Output of a DFT surrogate

* AgGaTeS (space group Cc), Cd on Ga's site: an ML model of the study of a defect (r²SCAN+rVV10, against HSE06's band edges) (remark: further charges may be stable) defect formation energy for a midgap Fermi level, minimized over the allowed atomic chemical potentials 0.49 eV
* NiTe$_2$ (0001)/BaB$_2$Se$_6$ (001) Schottky contact: ML-r²SCAN+rVV10 with HSE06 band edges (remark: this method failed a lab check) n-type Schottky barrier 1.25 eV
* β-Al$_{1.25}$Ga$_{0.75}$O$_3$/β-In$_{0.25}$Ga$_{1.75}$O$_3$ interface, coherently strained to (010)-oriented β-AlGaO$_3$: an ML model of a dielectric-dependent hybrid+SOC (remark: this method failed a lab check) barrier height for holes going from the first layer to the second layer -0.09 eV
* β-In$_{0.25}$Ga$_{1.75}$O$_3$/β-AlGaO$_3$ interface, coherently strained to ($\bar{2}$01)-oriented β-Al$_{0.5}$Ga$_{1.5}$O$_3$: an ML model of a dielectric-dependent hybrid+SOC (remark: this method failed a lab check) barrier height for electrons going from the first layer to the second layer 0.94 eV
* Ca$_8$Si$_{11}$ (space group Imm2), (010) facet: ML-r2SCAN work function φ 2.94 eV
* Ga$_4$CdP$_4$S (space group R3m), gallium-on-cadmium antisite defect: ML-r²SCAN with HSE06 band edges (remark: further charges may be stable) transition level ε(1+/0) measured from the VBM 2.20 eV
* NbV electrode on amorphous Al$_2$O$_3$: ML-r2SCAN (remark: a learned potential made the glass; this method failed a lab check) effective work function (EWF) 3.81 eV
* ordered Cs$_{1.2}$K$_{0.8}$O$_3$ (space group Cmc2$_1$), $\mathrm{Cs_{i}}$ migration, ion charge: 1, path: the easiest: ML-r²SCAN+rVV10 on a learned potential's paths migration energy 0.41 eV
* SrZnHf2N4 (space group Cmcm): ML-r2SCAN ΔE$_f$ -1.41 eV per atom
* BeZrSi (space group P6$_3$/mmc): ML-r2SCAN resistivity ρ at 300 K 13.4 micro-ohm cm
* GaAlO3 (space group P63/mmc), (0001) surface: ML-r²SCAN+U E$_{surf}$ 1.67 J/m²
* Ti$_3$AlN$_5$ (space group P6$_3$/mmc): ML-r2SCAN predicted energy gap 0.00 eV